AgBeO$_{9}$P$_{3}$ [I$\bar{4}$], at 300 K | ML-DFT-r2SCAN | isotopically pure lattice thermal conductivity: 1.82 W/m-K
PbTiO$_{3}$ (lead(II) titanate) [C2/c], at 300 K | ML-DFT-r2SCAN | isotopically pure lattice thermal conductivity: 1.64 W/m-K
ScAuInGaTe4 [I-4], temperature: 300 | ML-DFT-r2SCAN | average LTC at room temperature excluding isotope scattering, from r2SCAN Boltzmann transport calculations: 0.38 W/m-K
STe$_{2}$Zn$_{3}$ [Cc], temperature: 300 | ML-r2SCAN+rVV10 | average LTC at room temperature excluding isotope scattering, from r2SCAN Boltzmann transport calculations: 11.2 W/m-K
BiBrO$_{2}$Sr [Cmcm], at 300 K | ML-r2SCAN+U | isotopically pure lattice thermal conductivity: 3.3 W/m-K
As$_{3}$LiSi$_{2}$ [Cmc2$_{1}$], at 300 K | ML-DFT-r2SCAN | isotopically pure lattice thermal conductivity: 14.1 W/m-K
Sr3SbN [P63/mmc], at 300 K | ML-r2SCAN+rVV10 | isotopically pure lattice thermal conductivity: 2.76 W/m-K
La4TiBe2Co2CO14 [P21/c], at 300 K | ML-DFT-r2SCAN | isotopically pure lattice thermal conductivity: 2.84 W/m-K
F$_{6}$PtZn [Cc], at 300 K | ML-DFT-r2SCAN | isotopically pure lattice thermal conductivity: 4.2 W/m-K
Ca$_{2}$N$_{4}$SrW [Pmn2$_{1}$], at 300 K | ML-DFT-r2SCAN | isotopically pure lattice thermal conductivity: 7.3 W/m-K
BC$_{3}$Li$_{3}$S$_{2}$ [R$\bar{3}$m], temperature: 300 | ML-DFT-r2SCAN | average LTC at room temperature excluding isotope scattering, from r2SCAN Boltzmann transport calculations: 21.7 W/m-K
Al$_{2}$Ga$_{4}$O$_{9}$ [C2/m] | ML-DFT-r2SCAN | average LTC at room temperature excluding isotope scattering, from r2SCAN Boltzmann transport calculations: 17.0 W/m-K
La$_{2}$O$_{5}$Sr$_{2}$ [P$\bar{3}$m1], at 300 K | ML-DFT-r2SCAN | isotopically pure lattice thermal conductivity: 3.6 W/m-K
Ba$_{3}$Bi$_{4}$O$_{9}$ [Cc], temperature: 300 | ML-DFT-r2SCAN | average LTC at room temperature excluding isotope scattering, from r2SCAN Boltzmann transport calculations: 0.71 W/m-K
NaGeRhO4 [P4122], at 300 K | ML-DFT-r2SCAN | isotopically pure lattice thermal conductivity: 18.3 W/m-K
Nd3Mg2Sb3O14 [P-1], at 300 K | ML-DFT-r2SCAN | isotopically pure lattice thermal conductivity: 3.8 W/m-K
AlO$_{6}$SbTi [P$\bar{3}$1c], at 300 K | ML-DFT-r2SCAN | isotopically pure lattice thermal conductivity: 12.4 W/m-K
BaGa$_{2}$GeS$_{6}$ (BGGS) [P1], at 300 K | ML-DFT-r2SCAN | isotopically pure lattice thermal conductivity: 0.95 W/m-K
Sr5Lu2TeS7 [Cm], at 300 K | ML-r2SCAN+rVV10 | isotopically pure lattice thermal conductivity: 3.3 W/m-K
Zn16SnSi7O40 [Cm] | ML-DFT-r2SCAN | average LTC at room temperature excluding isotope scattering, from r2SCAN Boltzmann transport calculations: 3.04 W/m-K
Fe$_{15}$P$_{64}$Ti [C2], temperature: 300 | ML-r2SCAN+rVV10 | average LTC at room temperature excluding isotope scattering, from r2SCAN Boltzmann transport calculations: 23.6 W/m-K
PdPt$_{3}$S$_{8}$ [R$\bar{3}$m] | ML-r2SCAN+rVV10 | average LTC at room temperature excluding isotope scattering, from r2SCAN Boltzmann transport calculations: 53 W/m-K
Pt$_{3}$S$_{2}$Se [C2/c] | ML-DFT-r2SCAN | average LTC at room temperature excluding isotope scattering, from r2SCAN Boltzmann transport calculations: 40 W/m-K
Ag$_{3}$Ge$_{2}$S$_{7}$Te$_{3}$Tl$_{3}$ [P2$_{1}$] | ML-DFT-r2SCAN | average LTC at room temperature excluding isotope scattering, from r2SCAN Boltzmann transport calculations: 0.241 W/m-K